Surrogate-model predictions

| Formula | Method | Remark | Work of separation [J/m²] |
|---|---|---|---|
| Fm-3m TiC(100) on P3121 Se(10-10) | ML-r²SCAN+rVV10 | this method failed a lab check: work of separation | 0.87 |
| hexagonal Y5Ge3(0001) on cubic LuPd(111) | ML-r²SCAN+rVV10 | - | 2.75 |
| D88 Ti5Si3(0001) on CuAu-type NbIr(101) | ML-r²SCAN+rVV10 | - | 4.33 |
| cubic AuZn(110) on tetragonal NbAs(101) | ML-r²SCAN+rVV10 | - | 2.18 |
| Fm-3m CaO(100) on F-43m CuCl(100) | ML-r²SCAN+rVV10 | - | 0.64 |
| P4/nmm CuMnAs(100) on Pmn21 Cu3PSe4(010) | ML-r²SCAN+rVV10 | this method failed a lab check: work of separation | 1.52 |
| hexagonal Cr2AlC(10-10) on tetragonal Co2B(211) | ML-r²SCAN+rVV10 | - | 2.69 |
| orthorhombic ZrGe2(021) on hexagonal C(0001) | ML-r²SCAN+rVV10 | - | 0.42 |
| cubic YSb(100) on tetragonal AgLaOS(102) | ML-r²SCAN+rVV10 | this method failed a lab check: work of separation | 0.83 |
| rhombohedral TlBiS2(10-14) on cubic LiI(100) | ML-r²SCAN+rVV10 | - | 0.54 |
| Sb(0001) on MgB-ended MgB2(10−14) (aluminium diboride structure) | ML-r²SCAN+rVV10 | this method has passed no lab check, and failed one on pairs that react | 0.91 |
| α-Al(111) on tetragonal ZrS(001) | ML-r²SCAN+rVV10 | - | 0.66 |
| cubic GaSb(111)A on cubic InAs(111)A | ML-r²SCAN+rVV10 | - | 1.54 |
| Fd-3m Bi2Ru2O7(100) on Im-3m K(100) | ML-r²SCAN+rVV10 | - | 1.96 |
| body-centered cubic V(100) on bct In(110) | ML-r²SCAN+rVV10 | - | 2.93 |
| cubic Rb2PbCl6(110) on tetragonal InGaAs2(100) [zincblende (110)] | ML-r²SCAN+rVV10 | - | 0.78 |
| P63/mmc Nb2AlC(0001) on P4/mmm BaNb7O9(001) | ML-r²SCAN+rVV10 | - | 2.25 |
| P21/c MoO2(010) on R-3m Bi4Se3(0001) | ML-r²SCAN+rVV10 | - | 0.39 |
| face-centered cubic Au(111) on cubic Ir(110) | ML-r²SCAN+rVV10 | - | 3.28 |
| α-W(110) on orthorhombic Bi2O2S(021) | ML-r²SCAN+rVV10 | this method failed a lab check: work of separation | 1.9 |
| Pnma PdSi(011) on I4/m Ga2Te5(100) | ML-r²SCAN+rVV10 | this method failed a lab check: work of separation | 0.85 |
| cubic HfO2(111) on cubic SrSe(100) | ML-r²SCAN+rVV10 | - | 0.59 |
| tetragonal AgLaOS(001) on cubic LaN(100) | ML-r²SCAN+rVV10 | - | 1.58 |
| cementite-type Cr3C(001) on tetragonal Ti5Se4(110) | ML-r²SCAN+rVV10 | - | 2.44 |